glassy Mg₀.₅₄Al₀.₄₆O₀.₉₅₇N₀.₁₈₂ was studied in ML-HSE06 (remark: a learned potential made the glass), where its predicted Eg including tail states equals 3.7 eV. 2L-MgBr₂ was studied in ML-r2SCAN+rVV10 (remark: this method failed a lab check), where its separation work equals 0.17 J/m^2. Within ML-HSE06 + SOC, In0.0625Al0.5625Ga0.375As0.9375P0.0625/Zn0.0625Mg0.9375Se0.5Te0.5 on InP(001) (remark: this method failed a lab check) is found to have a CBO (second layer − the first layer) of 0.4 eV. Within ML-r2SCAN+U, Ba₂Ge₂NiO₇ in Pc, no. 7 is found to have an E_form of -2.3 eV per atom. The (0 1 1) facet of GeSn in Pnma, no. 62 was studied in ML-RPBE, where its CH₃ adsorption energy using the revised PBE functional of Hammer, Hansen and Nørskov equals 0.6 eV. the 1T-TaS₂/1L BiOBr contact was studied in ML-r2SCAN+rVV10, where its unrelaxed separation energy per unit area equals 0.2 J/m^2. amorphous SiZnO3 on 4H-SiC was studied in ML-r2SCAN with hybrid band edges (remark: a learned potential made the glass; this method failed a lab check), where its electron barrier height equals 0.5 eV. The (2̄ 1 1) facet of CaCl₆CoMg in P1̄, no. 2 (from the bulk band edges) was studied in ML-r2SCAN+U, where its ionization potential equals 7.7 eV. Within ML-r2SCAN, the (1 1 1) facet of AsBaCdF in P4/nmm, no. 129 is found to have an ionization potential of 3.5 eV. Within ML-r2SCAN, the (1 0 0) facet of Ag₂CaS₂ in Pnma, no. 62 (from the bulk band edges) is found to have an ionization potential of 4.8 eV. The (0 2 1) facet of IrS₄Y₆ in Cmcm, no. 63 was studied in ML-r2SCAN, where its work function φ equals 2.9 eV. H₇N₂O₉Zn in P2₁, no. 4 was studied in ML-r2SCAN+rVV10, where its E_form equals -0.9 eV per atom. Al(111) bonded to wurtzite-type ZnO(101̄0) was studied in ML-r2SCAN+rVV10 with HSE06 band edges, where its barrier height ΦBn equals -0.4 eV. Within ML-r2SCAN+rVV10 with HSE06 band edges, monolayer GeSe on Ir(100) (remark: this method failed a lab check) is found to have a barrier height ΦBn of 0.7 eV. Cl₅Fr₂P in I4mm, no. 107 was studied in ML-DD-r2SCANH with spin-orbit coupling, where its predicted energy band gap equals 5.5 eV. Within ML-HSE06 + SOC, the junction between AlSb₀.₁₂₅As₀.₈₇₅ and In₀.₂₅Al₀.₇₅As₀.₇₅P₀.₂₅ on AlAs₀.₇₅P₀.₂₅(110) (remark: this method failed a lab check) is found to have a CBO (second layer − the first layer) of 0.1 eV.